These calculated values have been blurred a little, so none is exact.

The approximate r²SCAN prediction for the rigid work of separation of a largely disordered AgBa gate on a-ZrO₂ (remark: a learned potential made the glass) is 2.9 J m-2.
According to approximate r2SCAN+rVV10, the unrelaxed W_sep for 1L ZrSe₃ contacted by Bi(011̄2) (remark: the sheet didn't stay whole) equals about 0.60 J m-2.
Result for 1L α-In₂Se₃ (octahedral In down) contacted by In(001), approximate r2SCAN+rVV10 level, unrelaxed W_sep: 0.38 J m-2.
When Zr3Mn on amorphous ZrO2 (remark: a learned potential made the glass) is treated with approximate r²SCAN, the rigid work of separation is about 3.25 J m-2.
The table lists the approximate r2SCAN+rVV10 unrelaxed W_sep for 1L GeSe contacted by TaN(100) (remark: the sheet didn't stay whole) as about 2.97 J m-2.
The approximate r²SCAN data give the rigid work of separation for a Hf gate on a-HfO₂ (remark: a learned potential made the glass) as 4.62 J m-2.
The unrelaxed W_sep obtained with approximate r2SCAN+rVV10 for 1L arsenene contacted by TiTe₂ is about 0.2 J m-2.
Estimated rigid work of separation for a crystalline Ru gate on a-Al₂O₃, interfacial oxygen 7 nm⁻² (remark: a learned potential made the glass) (approximate r²SCAN): about 0.7 J m-2.
Within the approximate r2SCAN+rVV10 approximation, the unrelaxed W_sep for 1L antimonene contacted by IrTe₂ takes the value 0.5 J m-2.
Result for a Zr gate on a-Al₂O₃ (remark: a learned potential made the glass), approximate r²SCAN level, rigid work of separation: about 4.13 J m-2.
Entry for 1L ZrSe₂ contacted by Sn(100): approximate r2SCAN+rVV10 unrelaxed W_sep = about 0.7 J m-2.
For the rigid work of separation for a crystalline IrPt gate on a-Al₂O₃ (remark: a learned potential made the glass), the approximate r²SCAN value is 1.8 J m-2.
For 1L HfSe₂ contacted by Os(0001), the unrelaxed W_sep at the approximate r2SCAN+rVV10 level of theory is 1.10 J m-2.
Question: For an In₃Ti gate on a-Al₂O₃ (remark: a learned potential made the glass), what is the rigid work of separation in approximate r²SCAN? Answer: 0.1 J m-2.
For a system consisting of crystalline Zr on amorphous ZrO2 (remark: a learned potential made the glass), the approximate r²SCAN rigid work of separation is about 4.0 J m-2.
At the approximate r²SCAN level, the rigid work of separation for a largely disordered SrTl gate on a-HfO₂, interfacial oxygen 4.5 nm⁻² (remark: a learned potential made the glass) is 2.7 J m-2.
Approximate r2SCAN+rVV10 unrelaxed W_sep for 1L PbI₂ contacted by Rh(110) (remark: the sheet didn't stay whole): about 2.2 J m-2.
